Neural-network predictions for real and hypothetical materials

| crystal | space group | functional | result |
|---|---|---|---|
| WVNbTa | F-43m | ML-DFT (r2SCAN) | CIELAB lightness 77.4 |
| Co2Mo4N | Fd-3m | ML-DFT (r2SCAN) | phonon free energy Fph(298 K) 7 meV per atom |